ML-DFT-r2SCAN gives CdHfGeO5 [C2] a vibrational free energy F_vib at T = 600 K of -61 meV/atom.